Estimated by a model fitted to DFT

GeO2 in P42/mnm, B migration by the interstitial mechanism, rutile, charge -1 | surrogate r2SCAN | migration barrier 1.8 eV
ZrO2 in P21/c, Mo migration by the interstitial mechanism, monoclinic, charge +6 | ML-predicted r2SCAN | migration barrier 2.25 eV
lithium metatantalate in R3c, rhombohedral, calcium interstitial migration, rhombohedral, doubly positive | ML-predicted HSE06 | migration barrier 1.98 eV
titanium(IV) oxide in P4$_{2}$/mnm, tetragonal, phosphorus interstitial migration, rutile, singly positive | ML-r2SCAN | migration barrier 1.11 eV
tantalum(IV) carbide in Fm-3m, cubic, migration of the $\mathrm{Mo_{Ta}}$–$\mathrm{V_{Ta}}$ pair, rock-salt | ML-estimated r2SCAN | migration barrier 5 eV
lanthanum aluminium oxide in R-3c, rhombohedral, vanadium interstitial migration, rhombohedral, net charge +5 | surrogate r2SCAN | migration barrier 2.7 eV
tungsten(IV) selenide in P6$_{3}$/mmc, hexagonal, hydrogen interstitial migration, bulk 2H, singly negative | ML-estimated r2SCAN | migration barrier 0.69 eV
zinc telluride in F-43m, cubic, migration of the $\mathrm{Ta_{Zn}}$–$\mathrm{V_{Zn}}$ pair, zinc-blende, doubly negative | ML-r2SCAN | migration barrier 1.45 eV
carbon in Fd-3m, cubic, boron interstitial migration, diamond-cubic, net charge 0 | ML-r2SCAN | migration barrier 1.39 eV
copper in Fm-3m, cubic, migration of the $\mathrm{As_{Cu}}$–$\mathrm{V_{Cu}}$ pair, fcc | estimated r2SCAN | migration barrier 0.82 eV
lanthanum sesquioxide in P-3m1, trigonal, tantalum interstitial migration, hexagonal, doubly positive | ML-estimated r2SCAN | migration barrier 1.76 eV
ZnO in P63mc, Au migration by the interstitial mechanism, wurtzite, charge -1 | surrogate r2SCAN | migration barrier 0.94 eV
carborundum in P6$_{3}$mc, hexagonal, migration of the $\mathrm{Cd_{Si}}$–$\mathrm{V_{Si}}$ pair, 4H, net charge -4 | ML-predicted HSE06 | migration barrier 3.44 eV
Y2O3 in Ia-3, Si migration by the interstitial mechanism, bixbyite, charge -2 | ML-estimated HSE06 | migration barrier 1.63 eV
ZnS in F-43m, Si migration by the interstitial mechanism, zinc-blende, charge -2 | estimated HSE06 | migration barrier 0.94 eV
diindium trioxide in Ia-3, cubic, antimony interstitial migration, bixbyite, singly positive | ML-predicted r2SCAN | migration barrier 1.12 eV